Compound	Space group	System	Method	Result
Y2RuO5	Pnma	(001) surface	ML-r²SCAN	S adsorption energy (r2SCAN) -0.20 eV
CoTa5	Cmmm	(131) facet	ML-RPBE	energy of oxygen adsorption with the revised Perdew–Burke–Ernzerhof (RPBE) functional -2.40 eV
SnPr2Te4	I-42d	(001) facet	ML-RPBE	energy of hydrogen adsorption with the revised Perdew–Burke–Ernzerhof (RPBE) functional 0.95 eV
Ni5Ir	P-62m	(30-32) facet	an ML model of the study of adsorption in HSE06+D4 (starting from r2SCAN+rVV10's structures)	CO adsorption energy (HSE06+D4) -2.32 eV
AcMgSi	I4/mmm	(101) facet	an ML model of the study of adsorption in HSE06+D4 (starting from r2SCAN's structures)	CO adsorption energy (HSE06+D4) -1.71 eV
La2ScRh3Sb4	P4/mmm	(111) facet	an ML model of the study of adsorption in HSE06 (starting from r2SCAN's structures)	HSE06 ΔE_ads(H) -0.47 eV
NdCo3Si2	P4332	(111) surface	ML-RPBE	energy of chlorine adsorption with the revised Perdew–Burke–Ernzerhof (RPBE) functional -1.94 eV
Sr3CaCu	P21/m	(102) facet	ML-RPBE	energy of carbon adsorption with the revised Perdew–Burke–Ernzerhof (RPBE) functional 2.74 eV
GeMo2N4	Aem2	(311) facet	ML-RPBE	energy of oxygen adsorption with the revised Perdew–Burke–Ernzerhof (RPBE) functional -0.45 eV
LaY3Co4C16	Pbam	(021) surface	an ML model of the study of adsorption in HSE06 (starting from r2SCAN's structures)	HSE06 ΔE_ads(S) -1.63 eV
Ba15Ag4Mo2As4P2	P1	(201) surface	ML-RPBE	energy of hydrogen adsorption with the revised Perdew–Burke–Ernzerhof (RPBE) functional -0.56 eV
Pb2IrO3	Immm	(001) facet	ML-RPBE	energy of oxygen adsorption with the revised Perdew–Burke–Ernzerhof (RPBE) functional 2.05 eV
Mn4Ge3Se5	Pc	(210) facet	an ML model of the study of adsorption in HSE06+D4 (starting from r2SCAN's structures)	H2O adsorption energy (HSE06+D4) -0.79 eV
Pd12Au6Ga	R-3	(0001) facet	an ML model of the study of adsorption in HSE06+D4 (starting from r2SCAN's structures)	ΔE_H* (HSE06+D4) -0.83 eV
RbCO3	C2/c	(510) facet	an ML model of the study of adsorption in HSE06+D4 (starting from r2SCAN's structures)	ΔE_H* (HSE06+D4) 0.54 eV
MnMg12	Im-3	(310) facet	an ML model of the study of adsorption in HSE06 (starting from r2SCAN's structures)	HSE06 ΔE_ads(O) -2.03 eV
AlTa4S8	F-43m	(211) facet	ML-RPBE	energy of hydrogen adsorption with the revised Perdew–Burke–Ernzerhof (RPBE) functional -0.24 eV
Sc3Cu7B2	Pmm2	(001) facet	ML-RPBE	energy of oxygen adsorption with the revised Perdew–Burke–Ernzerhof (RPBE) functional -2.16 eV
ThCu2Ge2	I4/mmm	(103) facet	an ML model of the study of adsorption in HSE06 (starting from r2SCAN's structures)	HSE06 ΔE_ads(Cl) -1.84 eV
Ni2GaZn3	P4mm	(001) surface	an ML model of the study of adsorption in HSE06 (starting from r2SCAN's structures)	HSE06 ΔE_ads(O) 0.26 eV
C8H18N3S3V	P21	(001) surface	ML-r²SCAN	r2SCAN-calculated adsorption energy E_ads for COOH -0.19 eV
TaIr3	Pm-3m	(111) facet	ML-BEEF-vdW, on RPBE's structures	ΔE_ads of O* (DFT, BEEF-vdW) -0.52 eV
NiGa	Pm-3m	(110) facet	an ML model of the study of adsorption in HSE06 (starting from r2SCAN+rVV10's structures)	HSE06 ΔE_ads(H) -0.19 eV
La2MgSn	Fm-3m	(111) surface	ML-RPBE	energy of hydrogen adsorption with the revised Perdew–Burke–Ernzerhof (RPBE) functional -0.70 eV